Q: What does ML-HSE give for Mg1 O3 Zn2 (#9)?
A: The electronic permittivity is 3.36.

Q: What does ML-r²SCAN give for Cd1 Sb2 Sr2 (#59)?
A: The electronic permittivity by r2SCAN is 10.3.

Task: estimate the ML-HSE result for Ba1 F5 Sb1 (#1).
Answer: electronic permittivity 2.46

Task: estimate the ML-HSE result for Cl6 Na1 Pu1 Rb2 (#14).
Answer: electronic permittivity 2.55

Task: estimate the ML-r2SCANh result for SrSiN2 (Pnnm).
Answer: electronic permittivity 4.33

Task: estimate the ML-r²SCAN result for C12H11IO (#2).
Answer: electronic permittivity 3.14

Q: What does ML-r2SCAN+U and HSE06 give for Co2V2O5(SeO3)2 (P21/m)?
A: The electronic permittivity is 4.08.

Task: estimate the ML-r2SCAN and r2SCAN+rVV10 result for Bi5 F1 O7 (#12).
Answer: electronic permittivity 5.11

Q: What does ML-r2SCAN and r2SCAN+rVV10 give for O2 Pr1 Rb1 (#166)?
A: The electronic permittivity is 3.58.

Q: What does ML-r2SCANh give for In2 Ir1 O5 (#2)?
A: The electronic permittivity is 6.28.

Q: What does ML-r2SCANh give for As1 Ge1 O6 Y1 (#11)?
A: The electronic permittivity is 3.33.

Q: What does ML-r²SCAN give for Ga2 O7 Si2 (#14)?
A: The electronic permittivity is 3.03.

Q: What does ML-HSE06, on the structure from r2SCAN give for Gd4PuAl3O13 (Cm)?
A: The electronic permittivity in HSE06 is 4.31.

Task: estimate the ML-r²SCAN result for Cs3Rb2AlAgP3 (P63/mmc).
Answer: electronic permittivity by r2SCAN 5.59

Q: What does ML-r²SCAN give for Na1 O6 Sb1 Sr3 (#167)?
A: The electronic permittivity is 3.40.

Q: What does ML-r²SCAN give for Rb1 Te2 Y1 (#166)?
A: The electronic permittivity by r2SCAN is 5.70.

Task: estimate the ML-r2SCAN and r2SCAN+rVV10 result for Ba3 Se5 Si1 (#62).
Answer: electronic permittivity 5.38

Task: estimate the ML-r²SCAN result for beryllium selenide (BeSe) (#129).
Answer: electronic permittivity by r2SCAN 5.19

Task: estimate the ML-HSE result for Ge1 Mg2 O7 Y2 (#113).
Answer: electronic permittivity 3.19

Q: What does ML-HSE give for At1 Ba1 H2 (#69)?
A: The electronic permittivity is 3.94.

Task: estimate the ML-r²SCAN result for PdTi2O5 (Cmcm).
Answer: electronic permittivity by r2SCAN 6.85

Task: estimate the ML-r²SCAN result for ordered InI0.5Br2.5 (#123).
Answer: electronic permittivity by r2SCAN 3.77

Q: What does ML-r2SCAN and HSE06 give for Ba2 Ir1 O6 Pt1 (#12)?
A: The electronic permittivity is 6.37.

Q: What does ML-r²SCAN give for O10 Sn3 Te2 (#35)?
A: The electronic permittivity by r2SCAN is 4.77.